Estimates for ideal, clean interfaces

ML-predicted r2SCAN+rVV10 predicts that Cmcm YSi(010) on Pnma SrHfO3(001) (remark: this method failed a lab check: work of separation) has a work of separation (WoS) of 1.4 J/m2.
ML-predicted r2SCAN+rVV10 gives Ti(0001) [P6_3/mmc] on top of Ca2SnO4(010) [Pbam] (remark: this method failed a lab check: work of separation) a work of separation (WoS) of 4.7 J/m2.
ML-predicted r2SCAN+rVV10 gives Ni(111) on TiSi(001) (FeB structure) (remark: this method has passed no lab check, and failed one on pairs that react) an interfacial cleavage energy of 3.8 J/m2.
ML-predicted r2SCAN+rVV10 gives Pmmn Cu3Sn(100) on Cmcm Ta3N5(001) (remark: this method failed a lab check: work of separation) a work of separation (WoS) of 1.3 J/m2.
ML-predicted r2SCAN+rVV10 predicts that Mo3Ge(110) [Pm-3n] on top of Pt(110) [Fm-3m] has a work of separation (WoS) of 6.3 J/m2.
ML-predicted r2SCAN+rVV10 predicts that Ga2O3(0001) [R-3c] on top of BaPdS2(110) [Cmcm] has a work of separation (WoS) of 1.1 J/m2.
ML-predicted r2SCAN+rVV10 gives MoGe2(001) [Pnma] on top of CaAgP(10-10) [P-62m] (remark: this method failed a lab check: work of separation) a work of separation (WoS) of 2.2 J/m2.
ML-predicted r2SCAN+rVV10 predicts that PbI2(0001) [P6_3mc] on top of ZnS(110) [F-43m] has a work of separation (WoS) of 0.2 J/m2.
ML-predicted r2SCAN+rVV10 predicts that P6422 TaSi2(10-11) on Pnma BiF3(101) (remark: this method failed a lab check: work of separation) has a work of separation (WoS) of 1.2 J/m2.
ML-predicted r2SCAN+rVV10 predicts that LiGa(110) [Fd-3m] on top of NbP(001) [I4_1md] has a work of separation (WoS) of 2.7 J/m2.
ML-predicted r2SCAN+rVV10 predicts that TiSb2(101) [I4/mcm] on top of RbDyO2(0001) [R-3m] (remark: this method failed a lab check: work of separation) has a work of separation (WoS) of 0.3 J/m2.
ML-predicted r2SCAN+rVV10 predicts that Pd(001) on CdF2(110) (fluorite structure) (remark: this method failed a lab check: a work of adhesion's change between two substrates) has an interfacial cleavage energy of 1.2 J/m2.
ML-predicted r2SCAN+rVV10 predicts that Pm-3m FeCo(110) on I4/mcm W2B(211) has a work of separation (WoS) of 5.4 J/m2.
ML-predicted r2SCAN+rVV10 predicts that Fm-3m Co2FeAl(100) on Pbam PbZrO3(001) (remark: this method failed a lab check: work of separation) has a work of separation (WoS) of 2.8 J/m2.
ML-predicted r2SCAN+rVV10 predicts that TaN(11-20) [P-6m2] on top of W(100) [Pm-3n] has a work of separation (WoS) of 5.3 J/m2.
ML-predicted r2SCAN+rVV10 gives the Ca(111)–GaPO4(01−12) interface (remark: this method failed a lab check: a work of adhesion's change between two substrates) an interfacial cleavage energy of 2.5 J/m2.
ML-predicted r2SCAN+rVV10 gives Zr(0001) [P6_3/mmc] on top of PtSe2(0001) [P-3m1] a work of separation (WoS) of 2.3 J/m2.
ML-predicted r2SCAN+rVV10 predicts that Ti2AlC(0001) [P6_3/mmc] on top of LiCl(100) [Fm-3m] (remark: this method failed a lab check: work of separation) has a work of separation (WoS) of 0.8 J/m2.
ML-predicted r2SCAN+rVV10 predicts that P6/mmm SrAg5(11-21) on Pnma SrCaGe(001) (remark: this method failed a lab check: work of separation) has a work of separation (WoS) of 1.3 J/m2.
ML-predicted r2SCAN+rVV10 gives ScPt(111) [Pm-3m] on top of Pa(110) [I4/mmm] a work of separation (WoS) of 3.6 J/m2.
ML-predicted r2SCAN+rVV10 predicts that YAg(111) [Pm-3m] on top of WSi2(110) [I4/mmm] has a work of separation (WoS) of 2.6 J/m2.
ML-predicted r2SCAN+rVV10 gives P4/mcc NbTe4(111) on Pa-3 PdSb2(111) a work of separation (WoS) of 1.6 J/m2.
ML-predicted r2SCAN+rVV10 predicts that Bi2Ir2O7(100) [Fd-3m] on top of HfRu(100) [Pm-3m] has a work of separation (WoS) of 5.5 J/m2.
ML-predicted r2SCAN+rVV10 gives Fm-3m AcH2(110) on P4132 Ta3Al2C(110) a work of separation (WoS) of 2 J/m2.
ML-predicted r2SCAN+rVV10 predicts that YSi(001) [Cmcm] on top of Pt2Ge3(100) [Pnma] has a work of separation (WoS) of 2.8 J/m2.
ML-predicted r2SCAN+rVV10 predicts that WSi2(110) [I4/mmm] on top of ZrMo2(111) [Fd-3m] has a work of separation (WoS) of 5 J/m2.
ML-predicted r2SCAN+rVV10 gives LaH2(111) [Fm-3m] on top of Na2S(111) [Fm-3m] (remark: this method failed a lab check: work of separation) a work of separation (WoS) of 0.3 J/m2.
ML-predicted r2SCAN+rVV10 gives Pm-3m Po(100) on R-3m CuCrO2(11-20) (remark: this method failed a lab check: work of separation) a work of separation (WoS) of 0.9 J/m2.
ML-predicted r2SCAN+rVV10 predicts that the Re(0001)–MoC(10−11) interface (remark: this method has passed no lab check, and failed one on pairs that react) has an interfacial cleavage energy of 4.9 J/m2.
ML-predicted r2SCAN+rVV10 predicts that As(0001) [R-3m] on top of IrF3(0001) [R-3c] (remark: this method failed a lab check: work of separation) has a work of separation (WoS) of 1.3 J/m2.
ML-predicted r2SCAN+rVV10 predicts that the Au(111)–polar orthorhombic hafnia-structured HfO2(210) interface (remark: this method failed a lab check: a work of adhesion's change between two substrates) has an interfacial cleavage energy of 0.9 J/m2.
ML-predicted r2SCAN+rVV10 gives LaH2(110) [Fm-3m] on top of Ag(111) [Fm-3m] a work of separation (WoS) of 1.3 J/m2.